These calculated values have been blurred a little, so none is exact.

The band offset CBM(BaSrTi2O6) − CBM(Gd2O3) for BaSrTi2O6(100) [perovskite (110)] on Gd2O3(110) (remark: 4f levels left out), according to approximate r²SCAN+rVV10 with HSE06 band edges, is about -1.94 eV.
Within the approximate r2SCAN approximation, the maximum saddle-point energy of jumps in which the solute moves for Sn migration by the vacancy mechanism in Ga2O3 (C2/m, β-phase, on Ga's site, paired with a vacancy of Ga, charge -2) (remark: r2SCAN's barrier changed by -0.33 eV from the smaller supercell to the larger, so it may not be converged in the cell's size) takes the value about 2.8 eV.
The predicted ΔSBH for electrons for the P-on-Si defect in atomic layer 5 (site 1, next to 4 Si atoms) of the Si/amorphous Ti0.33Si0.67 junction, sample 1, using approximate r²SCAN (VASP, relaxed), is -0.9 eV.
[approximate HSE06] The (0/−) charge transition level above the VBM for a defect pair of interstitial N and a substitutional Cl impurity at the C site in 4H-silicon carbide (P63mc) is 2.97 eV.
Here the band offset CBM(GaAs) − CBM(MoSe2) for GaAs(110) on MoSe2(0001) is given by approximate r²SCAN+rVV10 with HSE06 band edges as -0.26 eV.
In this work, the energy of segregation from the silicon interior to the interface for boron substituted for germanium or silicon at the interface of Si0.75Ge0.25 grown on Si(110) (1.19×10¹⁴ per cm²) (remark: the alloy is an ordered stand-in) at the approximate HSE06 level is -0.14 eV.
Note on Na on Ca's site next to interstitial H in CaF2 (Fm-3m): (+/0) charge transition level below the CBM with approximate HSE06 is 9.15 eV.
The band offset VBM(Ag2SiO3) − VBM(Rb2ZnCl4) obtained with approximate r²SCAN+rVV10 with HSE06 band edges for P212121 Ag2SiO3(001) on Pnma Rb2ZnCl4(001) is 1.57 eV.
If you need the energy change on segregation from the bulk for silicon contacted by amorphous Ti0.50Si0.50 (wide sample 1) with the Si atom at site 1 of plane 1 (first neighbours: 2 Ti, 3 Si) replaced by In, approximate r²SCAN (VASP, unrelaxed, spin orbit: False) gives about -0.61 eV.
Property: band offset VBM(Mo0.75W0.25Te2) − VBM(WSSe); system: monolayer WSSe stacked on monolayer MoxW1−xTe2 (x = 0.75) (remark: this method failed a lab check: barrier for holes); approximate r²SCAN+rVV10 with HSE06 band edges value: -0.15 eV.
We consider Ru migration by the interstitial mechanism in HfSiO4 (I41/amd, zircon-type, charge +2) (remark: At the highest saddle the closed shell isn't the lowest electronic state; If the spin changes on the way, to 2 unpaired electrons, the barrier in r2SCAN could be as low as 1.84 eV; If the spin changes on the way, to 2 unpaired electrons, the barrier in HSE06 could be as low as 1.96 eV), for which the approximate r2SCAN upper bound on the 3D migration barrier is 3.7 eV.
The approximate dielectric-dependent hybrid + spin-orbit coupling result for the band offset CBM(NaNb0.75Sb0.25O3) − CBM(AgTaO3) of the AgTaO3–NaNbxSb1−xO3 (x = 0.75) heterointerface, coherently strained to (001)-oriented NaNb0.75Sb0.25O3 (remark: this method failed a lab check: barrier for electrons) is about -0.41 eV.
